These calculated values have been blurred a little, so none is exact.

Turning to In0.5Al0.1875Ga0.3125As0.5P0.5/In0.0625Al0.125Ga0.8125P on GaAs(001), the approximate HSE06 + spin-orbit coupling conduction band offset (second layer relative to the first layer) amounts to about 0.04 eV.
Based on approximate r2SCAN+rVV10 with HSE06 band edges, the conduction band offset (top layer relative to the bottom layer) for a vertical PtSTe/PbI2 heterostructure of monolayers is estimated at 0.80 eV.
Q: What is the approximate DFT (r2SCAN) minimum energy found with respect to the nearest pair for charge -1 and defect–defect distance 4.76 Å for the Zn-Nb pair (ZnSn–NbSn) in rutile SnO2 (P42/mnm)? A: about 0.81 eV.
The conduction band offset (top layer relative to the bottom layer) that approximate r2SCAN+rVV10 with HSE06 band edges assigns to a vertical CH/ZrNCl heterostructure of monolayers (remark: unreliable, as it has next to no gap) is about 3.09 eV.
In approximate hybrid DFT (HSE06), the relative energy ΔE at the substitutional In site in the third atomic layer of InP (main interface site taken as zero) associated with Mg in place of Al or In at the interface of In0.5Al0.5As on InP(001) (1.43×10¹⁴ per cm²) is about 0.0 eV.
Entry for P on Si's site next to a vacancy of O in ZrSiO4 (I41/amd): approximate PBE0 metastable charge-state transition level (2-/1-) referenced to the VBM = about 5.59 eV.
What does approximate r2SCAN (VASP, relaxed, k points: 4, spin orbit: False) give for the electron Schottky barrier shift Δφ_Bn of the Sn-for-Si substitution in layer 3 of a-Ti0.33(Si,Ge)0.67/Si0.5Ge0.5 interface sample 4 (site 2, NN: 1 Ge + 3 Si)? -0.05 eV.
Method: approximate r2SCAN+rVV10 with HSE06 band edges; property: conduction band offset (top layer relative to the bottom layer); structure: AlOCl on Mo0.25W0.75S2; value: 2.68 eV.
For Au migration by the vacancy mechanism in TiSi2 (Fddd, C54, on Ti's site, paired with a vacancy of Ti), the migration barrier height along [0 1 1] at the approximate DFT (r2SCAN) level of theory is about 4.41 eV.
Using approximate r2SCAN+rVV10 with HSE06 band edges, we find that the valence band offset (bottom layer relative to the top layer) for a vertical HfS2/HfSe2 heterostructure of monolayers (remark: this method failed a lab check: barrier for holes) is 1.47 eV.
In the approximate r2SCAN+rVV10 description of Pnma CaSc2O4(100) on C2/m AlNbO4(001), the work of separation is 0.78 J/m2.
For a system consisting of a substitutional Pb impurity (Ge or Si site) at the Si0.5Ge0.5-on-Si(111) interface (incorporated dose: 1.95x10^14 at/cm2) (remark: the alloy is an ordered stand-in), the approximate DFT (r2SCAN) substitutional impurity energy in the bulk of the silicon, referenced to the principal interfacial site is about 0.06 eV.
Based on approximate hybrid DFT (HSE06), the pairing energy ((C_{O}-F_{O})•• formed from C_{O}• + F_{O}•, positive = bound) for C on O's site next to F on O's site in alpha-Al2O3 (R-3c) is estimated at about -0.02 eV.
With the approximate r2SCAN+rVV10 functional, the work of adhesion W_adh for rigid separation for the W(110)/single-layer WS2 contact works out to 1.30 J/m2.
Our approximate hybrid DFT (HSE06) estimate of the charge-state transition level (1-/1+) under the CBM for Te on P's site in zinc-blende GaP (F-43m) (remark: the host may rearrange around Te_P(-1); at or just beyond a band edge in HSE06) is -0.25 eV.
With the approximate DFT (r2SCAN) functional, the energy for Sb-site substitution in the GaSb interior with respect to the main interfacial site for the InAs/GaSb(001) heterostructure with an interfacial Sb atom replaced by P (incorporated dose: 1.33x10^14 at/cm2) works out to about 0.14 eV.
